Estimated by a model fitted to DFT

1. zinc-blende GaAs in F-43m, La on Ga's site next to Te on As's site: surrogate DFT-HSE06 binding energy Eb (isolated defects minus complex) for La_Ga× + Te_As• → (La_Ga-Te_As)• 0.05 eV
2. 4H-carborundum, Ge_C–Hᵢ complex: ML-DFT-HSE06 binding energy Eb (isolated defects minus complex) for Ge_C× + Hᵢ′ → (Ge_C-Hᵢ)′ 0.16 eV